formula  space group  case  method  remark  result
ScInO3  P6_3/mmc  O vacancy, in the growth environment that most promotes this defect  ML-r2SCAN with HSE06 band edges  further charges may be stable  formation energy with Fermi level in mid gap 0.13 eV
a-Si–Al–Sc–Ti–O–N (15.1 at.% Si, 8.9 at.% Al, 8.5 at.% Sc, 6.2 at.% Ti, 45.9 at.% O and 15.3 at.% N)  -  -  ML-r2SCAN meta-GGA  a learned potential made the glass  formation energy -2.64 eV/atom
amorphous Sn38Ga33In29 oxide  -  -  ML-r2SCAN+rVV10  a learned potential made the glass  density 6.33 g/cm³
Pb3Cu8ZnO8  P2  -  ML-HSE06 hybrid DFT  -  electronic permittivity 5.96
a-Mg22.6Al10.7Si9.4O57.4  -  -  an ML model of a learned potential  -  density 2.79 g/cm³
LaP2  Cc  (010) surface  ML-r2SCAN meta-GGA  -  adsorption energy of H by r2SCAN -0.25 eV
a-Zr25Ti8.3O66.7  -  -  ML-r2SCAN meta-GGA  a learned potential made the glass  static dielectric constant 25.1
Ba8NbV3In4O24  P-1  -  ML-DD-r2SCANH with spin-orbit coupling  -  estimated band gap 4.31 eV
Rb6LaScV4O16  P-3m1  -  ML-DFT (PBEsol)  -  electronic permittivity 3.46
AlP3O9  Cc  (010)-oriented surface, from the bulk band edges  ML-r2SCAN meta-GGA  -  ionization energy 10.17 eV
In0.9375Al0.0625As0.9375Sb0.0625/ZnS1−xTex (x = 0.6875) interface grown on GaSb(110)  -  -  ML-HSE06+SOC  this method failed a lab check  electron barrier from the first layer into the second 0.81 eV
a-W16.2Ga8.3Zn7.3O68.3  -  -  ML-r2SCAN meta-GGA  a learned potential made the glass  static dielectric constant 9.8